ML estimates (not first-principles results):

- ScB3S6 [C2/m]: ML-r2SCAN+rVV10 shifted to the HSE06 gap energy at which direct absorption first reaches 1 per micrometre 2.3 eV
- Ba<sub>2</sub>CaF<sub>6</sub> [Immm]: ML-r2SCAN shifted to the HSE06 gap energy at which direct absorption first reaches 1 per micrometre 9.0 eV
- NaYbSr<sub>2</sub>F<sub>8</sub> [I422]: ML-r2SCAN shifted to the HSE06 gap energy at which direct absorption first reaches 1 per micrometre 7.4 eV
- Fr<sub>2</sub>PoBr<sub>4</sub>Ca<sub>2</sub> [I4/mmm]: ML-r2SCAN shifted to the HSE06 gap + SOC energy at which direct absorption first reaches 1 per micrometre 2.9 eV
- Tl₂IrCl₃F [Cmmm]: ML-r2SCAN+U+rVV10 shifted to the HSE06 gap energy at which direct absorption first reaches 1 per micrometre 2.3 eV
- C<sub>46</sub>H<sub>26</sub>Br<sub>6</sub> [R-3m]: ML-r2SCAN+rVV10 shifted to the HSE06 gap energy at which direct absorption first reaches 1 per micrometre 3.0 eV
- Ba<sub>2</sub>TiPO<sub>6</sub> [Pmna]: ML-r2SCAN shifted to the HSE06 gap energy at which direct absorption first reaches 1 per micrometre 3.0 eV
- Nd<sub>6</sub>IrBr<sub>10</sub> [P-1]: ML-r2SCAN+rVV10 shifted to the HSE06 gap energy at which direct absorption first reaches 1 per micrometre 0.6 eV
- MnSbO<sub>2</sub>F<sub>8</sub> [P2<sub>1</sub>/c]: ML-r2SCAN+rVV10 shifted to the HSE06 gap energy at which direct absorption first reaches 1 per micrometre 4.0 eV
- BaSn4O9 [P4bm]: ML-r2SCAN shifted to the HSE06 gap energy at which direct absorption first reaches 1 per micrometre 4.1 eV
- Cs<sub>3</sub>RbF<sub>7</sub> [P4/mbm]: ML-r2SCAN+U shifted to the HSE06 gap energy at which direct absorption first reaches 1 per micrometre 2.9 eV
- Au3TeCl7 [Cm]: ML-r2SCAN+rVV10 shifted to the HSE06 gap energy at which direct absorption first reaches 1 per micrometre 1.9 eV
- BaCuReO<sub>6</sub> [P312]: ML-r2SCAN shifted to the HSE06 gap energy at which direct absorption first reaches 1 per micrometre 2.4 eV
- V<sub>12</sub>H<sub>44</sub>Cl<sub>12</sub>In<sub>2</sub>N<sub>6</sub>O<sub>4</sub> [P-1]: ML-r2SCAN+rVV10 shifted to the HSE06 gap energy at which direct absorption first reaches 1 per micrometre 2.9 eV
- SrYO<sub>2</sub>Cl [C2/m]: ML-r2SCAN shifted to the HSE06 gap energy at which direct absorption first reaches 1 per micrometre 5.7 eV
- TlAlGeO<sub>4</sub> [P31c]: ML-r2SCAN+rVV10 shifted to the HSE06 gap energy at which direct absorption first reaches 1 per micrometre 5.3 eV
- Cs<sub>22</sub>Al<sub>7</sub>Te<sub>2</sub>As<sub>15</sub> [P2<sub>1</sub>/c]: ML-r2SCAN+rVV10 shifted to the HSE06 gap energy at which direct absorption first reaches 1 per micrometre 1.9 eV
- Li<sub>4</sub>NbCd<sub>4</sub>As<sub>3</sub>O<sub>16</sub> [P-1]: ML-r2SCAN+rVV10 shifted to the HSE06 gap energy at which direct absorption first reaches 1 per micrometre 4.8 eV
- GaS<sub>2</sub> [P-1]: ML-r2SCAN+rVV10 shifted to the HSE06 gap energy at which direct absorption first reaches 1 per micrometre 2.5 eV
- MgTi(PO<sub>4</sub>)<sub>2</sub> [C2/m]: ML-r2SCAN shifted to the HSE06 gap energy at which direct absorption first reaches 1 per micrometre 4.1 eV
- KV<sub>2</sub>AsO<sub>8</sub> [P-3]: ML-r2SCAN shifted to the HSE06 gap energy at which direct absorption first reaches 1 per micrometre 4.4 eV
- Na<sub>2</sub>CaMn<sub>2</sub>Be<sub>2</sub>Sb<sub>4</sub> [P-1]: ML-r2SCAN shifted to the HSE06 gap energy at which direct absorption first reaches 1 per micrometre 1.5 eV
- rubidium bromide [Fm-3m]: ML-r2SCAN+rVV10 shifted to the HSE06 gap energy at which direct absorption first reaches 1 per micrometre 5.5 eV
- Li2TlTmBr6 [R-3]: ML-r2SCAN shifted to the HSE06 gap + SOC energy at which direct absorption first reaches 1 per micrometre 4.6 eV